This document contains no calculations or measurements, only machine-learned estimates of what each named method would give. Some random noise has been added.

With ML-estimated r2SCAN, the dopant segregation energy (best interface site relative to the semiconductor interior, negative if the interface is preferred) for substitutional Be on the Ge site at the interface that Ge(110) forms with Sb (remark: an idealized interface) is -0.28 eV.
What does ML-estimated HSE06 give for the neutral-pair binding energy (positive when the pair is more stable than its separate neutral parts) of the 1NN complex of substitutional Br on the O site with a single Zn interstitial in Cu2O? 1.5 eV.
ML-estimated HSE06 binding energy for diamond with Ge on a host lattice site sitting right next to an interstitial F atom (remark: all defects neutral): about 1.41 eV.
This section concerns an interstitial Fe atom immediately neighbouring one Li atom in an interstitial position in silicon, whose neutral-state binding energy in ML-estimated HSE06 is 0.80 eV.
Entry for substitutional Li and an extra N atom between lattice sites side by side in silicon: ML-estimated HSE06 defect binding energy (pair and separate parts all uncharged, positive means bound) = about 2.18 eV.
Going by ML-estimated r2SCAN, the segregation energy (final minus initial energy as the dopant leaves the semiconductor interior for the best interface site) for an extra Na atom between lattice sites where NiSi2 meets SiGe(110) (remark: an idealized interface) should be -0.5 eV.
